Neural-network predictions for materials that may not exist.

The (001) surface of TiScMo (Imma) was studied in ML-DFT (r2SCAN), where its surface energy per unit area equals 1.77 J m⁻².

Within ML-r²SCAN+rVV10 with HSE06 band edges, cubic CaO (100) with a rhombohedral Ca$_{2}$PI (10-14) overlayer is found to have a VBM of Ca$_{2}$PI relative to CaO of 2.09 eV.

Within ML-r²SCAN+rVV10 on a learned potential's paths, migration of the K vacancy in RbKHgZnAs$_{2}$ (P3m1, #156) (path: the easiest) is found to have a migration energy barrier of 0.80 eV.

Within ML-DFT (r2SCAN), Bi$_{3}$SbSe$_{7}$ (I-4, #82) is found to have an effective hole mass of 1.01 mₑ.

largely disordered CaZr on amorphous HfO2 with 4.5 O/nm² between them was studied in ML-DFT (r2SCAN) (remark: a learned potential made the glass), where its work of separation with slabs frozen at the interface geometry equals 3.61 J m⁻².

Within ML-DFT (r2SCAN), Lu$_{3}$Co$_{2}$Ge$_{3}$ (Cmcm, #63) is found to have an enthalpy of formation of -0.71 eV per atom.

Within ML-DFT (r2SCAN), CsCdP$_{3}$O$_{9}$ (Pnma, #62) is found to have an optical dielectric constant of 2.44.

Within ML-DFT (r2SCAN), neutral $\mathrm{V_{N}}$ in Cr$_{3}$GeN (Cmcm, #63) (N-rich conditions) is found to have a formation enthalpy of 2.31 eV.

a (112)-oriented K$_{2}$RbEr$_{3}$Si$_{3}$S$_{12}$ surface (Cm, #8) (from the bulk band edges) was studied in ML-hybrid DFT (HSE06) (remark: 4f levels left out), where its VBM depth below vacuum equals 6.49 eV.

Ag (111)/B-ended Mo$_{2}$B (001) was studied in ML-r²SCAN+rVV10 (remark: this method failed a lab check), where its interface separation energy equals 2.44 J m⁻².

Within ML-r²SCAN with HSE06's shift, non-crystalline Hf$_{0.66}$Ti$_{0.34}$O$_{2}$ (remark: a learned potential made the glass; this method failed a lab check) is found to have an estimated optical band gap E$_{g}$ from the Tauc plot of 4.27 eV.

Within ML-DFT (r2SCAN), a (001)-oriented SrPd$_{2}$ surface (Imma, #74) is found to have a WF of 2.78 eV.

$\mathrm{F_{O}}$ in Na$_{4}$GeMo$_{2}$O$_{9}$ (C222$_{1}$, #20) was studied in ML-r²SCAN with HSE06 band edges (remark: further charges may be stable), where its charge-state transition level (0/−) referenced to the VBM equals 2.44 eV.

KPbAsCl$_{6}$ (P312, #149) was studied in ML-r²SCAN+rVV10, where its electron effective mass m* equals 1.28 mₑ.

Within ML-r²SCAN+rVV10, Li$_{3}$PuCl$_{6}$ (R-3, #148) is found to have an effective hole mass of 32.2 mₑ.

Within ML-r²SCAN with HSE06 band edges, an YIn$_{3}$/AlAs (001) Schottky contact (remark: this method failed a lab check) is found to have a Φ$_{Bn}$ of 0.52 eV.